These notes report only estimates from a machine-learned model of what the named methods would give, not calculations or measurements. Some random noise has been added.

The interstitial-to-cluster binding energy that surrogate HSE06 assigns to the Ta interstitial held at the dopant-decorated vacancy InV in Si (remark: all defects neutral) is 2.59 eV.
At the surrogate HSE06 level, the incremental binding energy (separate cluster and interstitial minus the combined complex, all neutral) for an interstitial O atom held at a dopant-vacancy complex of composition TeV in Si is about 2.3 eV.
Applied to an interstitial Ru atom with an extra Hf atom between lattice sites as its nearest neighbour in Si (Fd-3m), surrogate HSE06 gives the neutral binding energy (referenced to the two isolated neutral defects, positive if pairing is favoured) as about 1.2 eV.
The surrogate HSE06 number for the interstitial trapping energy (energy before capture minus energy after, neutral charge states throughout) of one H atom in an interstitial position held at the dopant-decorated vacancy Bi4V in Ge is 0.8 eV.
Surrogate HSE06 | the vacancy-dopant cluster Te2AsV in germanium (remark: all defects neutral) | total cluster binding energy | about 6.12 eV
Note that the surrogate HSE06 pair binding energy for a pair of adjacent defects in SiGe comprising substitutional B on the Si site and the Co_Ge substitutional defect (remark: all defects neutral) is 0.2 eV.
In the surrogate HSE06 description of a cluster of three Be substituted next to a vacancy in Si after capturing one Sc atom in an interstitial position, the capture energy (drop in energy on adding one neutral interstitial to the neutral cluster) is 3.0 eV.
System: an extra Au atom between lattice sites immediately neighbouring an interstitial Fe atom in germanium; functional: surrogate HSE06; neutral binding energy (referenced to the two isolated neutral defects, positive if pairing is favoured): 0.7 eV.
For a system consisting of the nearest-neighbour configuration of Li at a site normally held by Si and an extra C atom between lattice sites in silicon (remark: all defects neutral), the surrogate HSE06 pair binding energy is 3.7 eV.
Our surrogate HSE06 estimate of the capture energy (drop in energy on adding one neutral interstitial to the neutral cluster) for germanium containing interstitial Mn attached to a vacancy decorated with two B on adjacent substitutional sites is 4.1 eV.
The surrogate HSE06 data give the stepwise interstitial binding energy for the Al interstitial added to a cluster of three Be substituted next to a vacancy in germanium (remark: all defects neutral) as about 3.2 eV.
If surrogate HSE06 is used for the Sc interstitial with interstitial Nb as its nearest neighbour in SiGe (remark: all defects neutral), the resulting binding energy is about 1.2 eV.
